Throughout this document, values are a machine-learned model's estimates of what the named functional would produce, not calculations or measurements. Some random noise has been added.

With exchange and correlation described by ML-r²SCAN, the segregation energy (negative when the best interface site is more stable than a site inside the semiconductor) for Pt2Ge on Si(001) with the Nb_i defect at the interface (remark: an idealized interface) is -2.9 eV.
Modelling an extra Fe atom between lattice sites placed at the amorphous Ga2O3-on-Si(001) interface (remark: an idealized interface; a learned potential made the glass) with ML-r²SCAN, one finds that the bulk-to-interface segregation energy is about 0.1 eV.
Our ML-r²SCAN estimate of the segregation energy (final minus initial energy as the dopant leaves the semiconductor interior for the best interface site) for WSi2 on Si(001) with an interstitial Pt atom at the interface (remark: an idealized interface) is -2.3 eV.
With the ML-r²SCAN functional, the dopant segregation energy for Ru at an interstitial site at the junction of VN and Si(111) (remark: an idealized interface) works out to 0.2 eV.
Result for the As_Si substitutional defect at the ScGa/SiGe(110) interface (remark: an idealized interface), ML-r²SCAN level, segregation energy (energy change on moving the dopant from inside the semiconductor to its most stable interface site): -1.7 eV.
At the ML-r²SCAN level, the energy of segregation (dopant at the optimal interface site minus dopant in the semiconductor) for the W5Si3/Si(111) heterointerface hosting the S_Si substitutional defect (remark: an idealized interface) is -2.5 eV.
For interstitial Ru at the buried interface of In-covered Ge(001) (remark: an idealized interface), the bulk-to-interface transfer energy (dopant energy at the best interface site minus that in the semiconductor) at the ML-r²SCAN level of theory is -2.2 eV.
If you need the minimum segregation energy (interface minus semiconductor interior, at the most favourable site) for substitutional Al on the Ge site at the buried interface of Mo3Ge (A15)-covered Ge(111) (remark: an idealized interface), ML-r²SCAN gives about -1.06 eV.
ML-r²SCAN best-site segregation energy for the PdSi/Ge(001) heterointerface hosting C on the Ge sublattice (remark: an idealized interface): about -0.4 eV.
In this work, the interfacial segregation energy (energy at the preferred interface site, taking the semiconductor interior as zero) for Ag at an interstitial site at the interface between WB (relaxed from COD 9008954) and Si(110) (remark: an idealized interface) at the ML-r²SCAN level is about -2.40 eV.
Note that the ML-r²SCAN interface segregation energy (lowest-energy interface site minus semiconductor bulk site) for PtZn on SiGe(110) with the Se-on-Si substitution at the interface (remark: an idealized interface) is about -1.5 eV.
When one Ta atom in an interstitial position at the interface of Si(001) with an overlayer of Sc5Sn3 (remark: an idealized interface) is treated with ML-r²SCAN, the interface segregation energy (referenced to the dopant inside the semiconductor, negative if the best interface site attracts it) is -2.2 eV.
Q: What is the ML-r²SCAN segregation energy (minimum dopant energy over interface sites minus its energy within the semiconductor) for a substitutional As atom at the junction of WB and Si(001) (remark: an idealized interface)? A: -0.95 eV.
The interfacial dopant segregation energy that ML-r²SCAN assigns to an extra Pt atom between lattice sites at the boundary between Si(001) and a film of amorphous Ga0.7La0.3O1.5 (remark: an idealized interface; a learned potential made the glass) is -0.2 eV.
The ML-r²SCAN value of the minimum segregation energy (interface minus semiconductor interior, at the most favourable site) for Te on a host lattice site at the interface of amorphous Ti0.8B0.2O1.63N0.18 on SiGe(001) (remark: an idealized interface; a learned potential made the glass) is -1.02 eV.
Within the ML-r²SCAN approximation, the segregation energy (negative when the best interface site is more stable than a site inside the semiconductor) for an extra B atom between lattice sites at the junction of HfGe2 (C49) and Si(001) (remark: an idealized interface) takes the value -2.8 eV.
